ML estimates.

* Sc3Ti9Zn2Ge24 [P63/mmc]: ML-r2SCAN energy of cohesion 4.35 eV per atom
* Sc2Zr3Sb3 [P63/mcm]: ML-r2SCAN energy of cohesion 4.92 eV per atom
* Rb₂Te₂US₄ [C2/m]: ML-r2SCAN energy of cohesion 3.78 eV per atom
* Dy₃ScHg₂S₂O₆ [Cm]: ML-r2SCAN energy of cohesion 5.66 eV per atom
* C₁₄H₁₁N₃S [C2]: ML-r2SCAN+rVV10 energy of cohesion 5.14 eV per atom
* Zr₂In₆Sn₂Au [Cmcm]: ML-r2SCAN energy of cohesion 3.49 eV per atom
* Sr₃Ba₂Sb₃ [P6₃/mcm]: ML-r2SCAN+rVV10 energy of cohesion 3.56 eV per atom
* P₂RuIO₆ [Cm]: ML-r2SCAN+rVV10 energy of cohesion 4.92 eV per atom